compound & symmetry & system & functional & remark & result \\
\hline
Ge$_{12}$S$_{52}$Se$_{36}$ glass & - & - & ML-r²SCAN+rVV10 & a learned potential made the glass & ΔE$_{form}$ -0.01 eV atom⁻¹ \\
CeReMnB6 & Imm2 & - & ML-r2SCAN & - & bulk modulus B 225 GPa \\
ScRh3Al2 & P-3m1 & (0001) surface & ML-r2SCAN & - & work function Φ 3.97 eV \\
Nb$_{2}$O$_{5}$-Ga$_{2}$O$_{3}$ glass (46 mol% Ga$_{2}$O$_{3}$, balance Nb$_{2}$O$_{5}$) & - & - & ML-r²SCAN+rVV10 & a learned potential made the glass & Young modulus 75 GPa \\